Estimated by a model fitted to DFT

* I4/mmm Ca4P2O(001) on I-42m Cu2CdSnTe4(001): ML-r2SCAN+rVV10 work of separation 0.9 J/m²
* ScPd3(111)/Co2FeAl(100) interface: ML-r2SCAN+rVV10 work of separation 3.45 J/m²
* RbGeI3(100)/Sr2TiO4(001) interface: ML-r2SCAN+rVV10 work of separation 0.41 J/m²
* tetragonal MoO2(001)/cubic GeTe(111) interface: ML-r2SCAN+rVV10 (remark: this method failed a lab check: work of separation) work of separation 1.03 J/m²
* NbP(101)/Ti5Si4(100) interface: ML-r2SCAN+rVV10 work of separation 3.91 J/m²
* Cr(110)/MgGeP2(100) interface: ML-r2SCAN+rVV10 (remark: this method failed a lab check: work of separation) work of separation 2.47 J/m²
* P63/mmc Ti2AlC(0001) on Pm-3n Nb3Sn(110): ML-r2SCAN+rVV10 work of separation 3.91 J/m²
* Cu3Au(111)/RhSi(110) (FeSi structure) interface: ML-r2SCAN+rVV10 (remark: this method has passed no lab check, and failed one on pairs that react) work of separation 2.79 J/m²